Surrogate-model predictions

{"formula": "CoSi2 (111) on top of Sc2Si2O7 (010)", "xc": "ML-r2SCAN+rVV10", "remark": "this method failed a lab check: work of separation", "work of separation [J m⁻²]": 1}
{"formula": "Ti3InN (100) on top of Cu (111)", "xc": "ML-r2SCAN+rVV10", "work of separation [J m⁻²]": 2.88}
{"formula": "CoB (210) on top of cubic CdS (110)", "xc": "ML-r2SCAN+rVV10", "remark": "this method failed a lab check: work of separation", "work of separation [J m⁻²]": 1.21}
{"formula": "CsH (100) on top of Sr3SiO (010)", "xc": "ML-r2SCAN+rVV10", "work of separation [J m⁻²]": 0.63}
{"formula": "YIr2 (100) on top of LaSn3 (100)", "xc": "ML-r2SCAN+rVV10", "work of separation [J m⁻²]": 2.81}
{"formula": "P63/mmc Zn(0001) on Cmc21 HfGeTe4(010)", "xc": "ML-r2SCAN+rVV10", "remark": "this method failed a lab check: work of separation", "work of separation [J m⁻²]": 0.28}
{"formula": "R-3m LiRhO2(0001) on R-3m B6As(01-12)", "xc": "ML-r2SCAN+rVV10", "work of separation [J m⁻²]": 2.08}
{"formula": "WC (10-10) on top of MgTe2O5 (010)", "xc": "ML-r2SCAN+rVV10", "remark": "this method failed a lab check: work of separation", "work of separation [J m⁻²]": 0.83}